trigonal Sr(HO)₂ (P3̄m1, trigonal)    ML-estimated second-order elastic constant C13    7.1 GPa